Values estimated by a neural network.

| Formula | Symmetry | Case | Functional | Remark | Result |
|---|---|---|---|---|---|
| Ga8In9Cu18GdO36 | P3m1 | - | ML-DFT (r2SCAN) | - | estimated VBM–CBM gap 0.8 eV |
| potassium lanthanum sulfide | R-3m | La-site vacancy, in the growth limit that most favours this defect | ML-r2SCAN+rVV10 with HSE06 band edges | further charges may be stable | defect formation enthalpy with the Fermi energy at midgap 2.7 eV |
| Cu3Sc2CaSr3S12 | Pnnm | - | ML-DFT (r2SCAN) | without LO-TO splitting | maximum zone-center phonon frequency (no LO-TO splitting) 438 1/cm |
| RhAlLa2O6 | Pmc21 | (011) facet | ML-DFT (r2SCAN) | - | valence band maximum below the vacuum level 4.0 eV |
| lithium hexafluorogermanate | P42/mnm | - | ML-DFT (r2SCAN) | - | effective mass of a hole (m*h) 5 m_e |
| monolayer phosphorene on RhTe2 | - | - | ML-r2SCAN+rVV10 | - | work of separation without relaxation 0.3 J m⁻² |
| amorphous S oxynitride with 50% N | - | - | ML-r2SCAN+rVV10 | a learned potential made the glass | formation energy E_f -0.8 eV atom⁻¹ |
| Zn4YGe2 | P63/mmc | - | ML-DFT (r2SCAN) | - | plasma energy 4.3 eV |
| RbSbO3 | C2/m | (201) facet | ML-DFT (r2SCAN) | - | valence band maximum below the vacuum level 5.0 eV |
| Cr3Si (110) on a PtP2 (100) substrate | - | - | ML-r2SCAN+rVV10 with HSE06 band edges | this method failed a lab check | n-type Schottky barrier 1.0 eV |
| Rh3Sn7Ni3Al | P4/mbm | - | ML-DFT (r2SCAN) | - | bulk elastic modulus 126 GPa |
| melt-quenched amorphous bismuth zirconium titanium oxide (Zr/(Bi+Zr+Ti) = 0.27, Ti/(Bi+Zr+Ti) = 0.04) | - | - | ML-r2SCAN+rVV10 | a learned potential made the glass | density ρ 7.5 g/cm3 |
| GdBiPd2O5 | Cmm2 | N on O's site | ML-r2SCAN with HSE06 band edges | further charges may be stable | (1-/0) CTL above the VBM 0.7 eV |
| ordered Cs0.5Na0.5Se | P63/mmc | - | ML-r2SCAN+rVV10 | - | estimated VBM–CBM gap 0.9 eV |
| Cd (0001)/single-layer Sb2Te3 junction | - | - | ML-r2SCAN+rVV10 | - | work of separation without relaxation 0.5 J m⁻² |
| AlIn3O | Pm-3m | (111) facet | ML-DFT (r2SCAN) | - | surface energy σ 0.3 J m⁻² |
| amorphous Y78H22 at 1.802 g/cm³ | - | - | ML-DFT (r2SCAN) | a learned potential made the glass | static dielectric constant 15 |
| ErCu6Al6 | Immm | - | ML-r2SCAN, quasi-harmonic to first order | - | average linear CTE at 300 K (r2SCAN) 13 ×10⁻⁶ K⁻¹ |
| melt-quenched amorphous aluminum silicon lead oxide (Si/(Al+Si+Pb) = 0.41, Pb/(Al+Si+Pb) = 0.14) | - | - | ML-r2SCAN+rVV10 | a learned potential made the glass | tensile modulus 75 GPa |
| PbNiY | Pnma | (210) facet | ML-DFT (r2SCAN) | - | WF 3.7 eV |
| amorphous Si38S62 | - | - | ML-r2SCAN with HSE06's shift | a learned potential made the glass; this method failed a lab check | estimated Eg (Tauc) 3.2 eV |
| amorphous SiO2/HfO2 stack with an oxide layer whose cations are 75% niobium and 25% carbon | - | - | ML-DFT (r2SCAN) | a learned potential made the glass; this method failed a lab check; the HfO2 is largely crystalline | threshold voltage shift ΔVth -0.29 V |
| Hf3P4 | Pnma | - | ML-r2SCAN+rVV10 | - | plasma energy 2.0 eV |
| Li4Mn3Ge5O16 | P1 | - | ML-r2SCAN+U | - | estimated VBM–CBM gap 1.2 eV |